Estimates for ideal, clean interfaces

Within estimated r2SCAN+rVV10, α-Al (111) grown on monoclinic TaSb$_2$ (10$\bar{1}$) is found to have a work of interfacial separation of 1.03 J m⁻². Within estimated r2SCAN+rVV10, α-Al (100) grown on cubic LuPd (100) is found to have a work of interfacial separation of 2.99 J m⁻². bcc Li (110) grown on tetragonal LiOH (001) was studied in estimated r2SCAN+rVV10 (remark: this method failed a lab check: work of separation), where its work of interfacial separation equals 0.39 J m⁻². P6/mmm YCu5(0001) on Fd-3m YNi2(111) was studied in estimated r2SCAN+rVV10, where its work of interfacial separation equals 3.52 J m⁻². Within estimated r2SCAN+rVV10, tetragonal Ti$_5$Si$_4$ (100) grown on antifluorite Rh$_2$P (111) is found to have a work of interfacial separation of 3.82 J m⁻². cubic LaRu$_2$ (100) grown on L12 HfIr$_3$ (100) was studied in estimated r2SCAN+rVV10, where its work of interfacial separation equals 4.79 J m⁻². Within estimated r2SCAN+rVV10, Cmc21 Gd3GaO6(110) on Fm-3m SrF2(111) is found to have a work of interfacial separation of 0.93 J m⁻². N-terminated ε-Fe2N-type Ta$_2$N ($\bar{1}$2$\bar{1}$1) with a Fe (110) overlayer was studied in estimated r2SCAN+rVV10 (remark: this method has passed no lab check, and failed one on pairs that react), where its work of separation (WoS) equals 3.81 J m⁻². Within estimated r2SCAN+rVV10, tetragonal TiAl (001) grown on delafossite PtCoO$_2$ (11$\bar{2}$0) is found to have a work of interfacial separation of 4.94 J m⁻². P-3m1 Ti2O(10-10) on Pm-3m AuZn(110) was studied in estimated r2SCAN+rVV10, where its work of interfacial separation equals 3.71 J m⁻². rhombohedral Ni$_3$S$_2$ (01$\bar{1}$2) grown on body-centered tetragonal In (001) was studied in estimated r2SCAN+rVV10, where its work of interfacial separation equals 2.13 J m⁻². Mg-terminated aluminium diboride-type MgB$_2$ (0001) with a TiN (001) overlayer was studied in estimated r2SCAN+rVV10 (remark: this method has passed no lab check, and failed one on pairs that react), where its work of separation (WoS) equals 1.06 J m⁻². Cmcm TiSi2(010) on Pm-3m PrHg(111) was studied in estimated r2SCAN+rVV10, where its work of interfacial separation equals 2.37 J m⁻². Within estimated r2SCAN+rVV10, tetragonal Hf$_3$Ge$_2$ (110) grown on cubic LaNi$_2$ (110) is found to have a work of interfacial separation of 3.56 J m⁻². Within estimated r2SCAN+rVV10, tetragonal Hf$_2$Ge (101) grown on A15 Nb$_3$Au (100) is found to have a work of interfacial separation of 3.96 J m⁻². Within estimated r2SCAN+rVV10, orthorhombic MoP$_2$ (111) grown on hexagonal Si$_3$N$_4$ (10$\bar{1}$0) (remark: this method failed a lab check: work of separation) is found to have a work of interfacial separation of 2.32 J m⁻².